# Surrogate-model predictions for known or invented materials (not simulated directly)

K2NaTlO3 in P21/c / ML-DFT (r2SCAN) / E_f: -1.27 eV/atom
La6FeSi2 in P-62m / ML-DFT (r2SCAN) / E_f: -0.32 eV/atom